Machine-learning estimates, not calculations

Formula & Functional & Remark & Result \\
\hline
Ni$_2$B (101) [I4/mcm] on top of ScAlN$_2$ (010) [Pmc2$_1$] [wurtzite (10-10)] & ML-estimated r2SCAN+rVV10 & this method failed a lab check: work of separation & work of interfacial separation 2.71 J/m^2 \\
RuO$_2$ (110) [P4$_2$/mnm] on top of HfS$_2$ (0001) [P$\bar{3}$m1] & ML-estimated r2SCAN+rVV10 & this method failed a lab check: work of separation & work of interfacial separation 0.37 J/m^2 \\
P63/mmc Ru(0001) on P3221 SiO2(01-11) & ML-estimated r2SCAN+rVV10 & this method failed a lab check: work of separation & work of interfacial separation 1.94 J/m^2 \\
P4/mmm TaRu(101) on F-43m ScPdSb(100) & ML-estimated r2SCAN+rVV10 & this method failed a lab check: work of separation & work of interfacial separation 2.62 J/m^2 \\
Ag(001) on NaF(001) (rock salt structure) & ML-estimated r2SCAN+rVV10 & this method failed a lab check: a work of adhesion's change between two substrates & work of separation (WoS) 0.35 J/m^2 \\
Dy (10$\bar{1}$1) [P6$_3$/mmc] on top of TaSi$_2$ (10$\bar{1}$1) [P6$_4$22] & ML-estimated r2SCAN+rVV10 & - & work of interfacial separation 3.28 J/m^2 \\
BaPd (010) [Cmcm] on top of HfO$_2$ (100) [Pca2$_1$] & ML-estimated r2SCAN+rVV10 & this method failed a lab check: work of separation & work of interfacial separation 0.84 J/m^2 \\
I4/mcm Nb5Ge3(110) on P-4m2 CdZnTe2(100) [zincblende (110)] & ML-estimated r2SCAN+rVV10 & this method failed a lab check: work of separation & work of interfacial separation 1.88 J/m^2 \\
WB$_2$ (0001) [P6$_3$/mmc] on top of Ga$_2$O$_3$ (10$\bar{1}$1) [R$\bar{3}$c] & ML-estimated r2SCAN+rVV10 & this method failed a lab check: work of separation & work of interfacial separation 3.54 J/m^2 \\
VN (100) [Fm$\bar{3}$m] on top of CuScO$_2$ (11$\bar{2}$2) [P6$_3$/mmc] & ML-estimated r2SCAN+rVV10 & this method failed a lab check: work of separation & work of interfacial separation 1.74 J/m^2 \\
ErMg (110) [Pm$\bar{3}$m] on top of La$_2$BiO$_2$ (101) [I4/mmm] & ML-estimated r2SCAN+rVV10 & - & work of interfacial separation 1.91 J/m^2 \\
Ca (110) [Fm$\bar{3}$m] on top of BeSe (100) [F$\bar{4}$3m] & ML-estimated r2SCAN+rVV10 & this method failed a lab check: work of separation & work of interfacial separation 1.4 J/m^2 \\